Surrogate-model predictions

Fm-3m Co2MnAl(100) on Fm-3m KH(100)
functional: ML-estimated r2SCAN+rVV10
remark: this method failed a lab check: work of separation
work of separation: 1.08 J/m²

cubic V3Sb(111) deposited on bct In(101)
functional: ML-estimated r2SCAN+rVV10
work of separation: 2.58 J/m²

I4/mmm Pt2Si(112) on F-43m BeTe(100)
functional: ML-estimated r2SCAN+rVV10
remark: this method failed a lab check: work of separation
work of separation: 1.59 J/m²

hexagonal TaB2(0001) deposited on tetragonal Co2B(110)
functional: ML-estimated r2SCAN+rVV10
work of separation: 5.45 J/m²

B1 CdO(100) deposited on tetragonal Ba2HfS4(001)
functional: ML-estimated r2SCAN+rVV10
work of separation: 0.66 J/m²

cubic MgAu(111) deposited on B2 PrHg(110)
functional: ML-estimated r2SCAN+rVV10
work of separation: 1.96 J/m²

cubic YPd3(111) deposited on cubic SrHg(110)
functional: ML-estimated r2SCAN+rVV10
work of separation: 2.02 J/m²

Mo(110) on CaMoO4(112) (scheelite structure)
functional: ML-estimated r2SCAN+rVV10
remark: this method failed a lab check: a work of adhesion's change between two substrates
work of separation: 1.38 J/m²

interface between Sr(111) and orthorhombic perovskite-type SrSnO3(001)
functional: ML-estimated r2SCAN+rVV10
remark: this method failed a lab check: a work of adhesion's change between two substrates
work of separation: 2.36 J/m²

B2 NdHg(100) deposited on cubic YB12(100)
functional: ML-estimated r2SCAN+rVV10
work of separation: 3.34 J/m²

Fm-3m HfN(100) on P63/mmc ScAl3C3(10-10)
functional: ML-estimated r2SCAN+rVV10
remark: this method failed a lab check: work of separation
work of separation: 1.92 J/m²

face-centered cubic Ac(110) deposited on bct In(110)
functional: ML-estimated r2SCAN+rVV10
work of separation: 2.03 J/m²

Cu3Au-type NbIr3(110) deposited on TaN(10-11) (P-6m2)
functional: ML-estimated r2SCAN+rVV10
work of separation: 5.54 J/m²

hexagonal NiAs(10-10) deposited on SiO2(100) (I-42d)
functional: ML-estimated r2SCAN+rVV10
remark: this method failed a lab check: work of separation
work of separation: 1.4 J/m²

orthorhombic Fe3Al2Si4(010) deposited on orthorhombic PtGe2(110)
functional: ML-estimated r2SCAN+rVV10
work of separation: 2.46 J/m²

AlB2-type YbSi2(11-21) deposited on anti-ThCr2Si2-type Gd2BiO2(001)
functional: ML-estimated r2SCAN+rVV10
work of separation: 2.03 J/m²

Cmcm ZrSi(010) on Fm-3m DyH2(111)
functional: ML-estimated r2SCAN+rVV10
work of separation: 1.77 J/m²

I-42d ZnSiAs2(110) on Pnma LaGaO3(100)
functional: ML-estimated r2SCAN+rVV10
work of separation: 1.46 J/m²

P63/mcm Hf5Ge3(10-11) on P-3m1 HfSe2(0001)
functional: ML-estimated r2SCAN+rVV10
remark: this method failed a lab check: work of separation
work of separation: 1.34 J/m²

cubic Mo3Ga(110) deposited on cubic ScPd3(111)
functional: ML-estimated r2SCAN+rVV10
work of separation: 3.65 J/m²

orthorhombic BaZnOS(010) deposited on tetragonal CaHCl(001)
functional: ML-estimated r2SCAN+rVV10
work of separation: 0.41 J/m²

tetragonal PdHg(110) deposited on cubic Laves phase NdMg2(110)
functional: ML-estimated r2SCAN+rVV10
work of separation: 2.3 J/m²

interface between Au(001) and C40-type NbSi2(11−21)
functional: ML-estimated r2SCAN+rVV10
remark: this method has passed no lab check, and failed one on pairs that react
work of separation: 2.72 J/m²

I4/mmm In(110) on P42/mnm TiO2(101)
functional: ML-estimated r2SCAN+rVV10
remark: this method failed a lab check: work of separation
work of separation: 0.58 J/m²